crystal; space group; functional; longitudinal sound speed [km/s]
Ga₃NiCo₂; P4/mmm; ML-DFT-r2SCAN; 5.59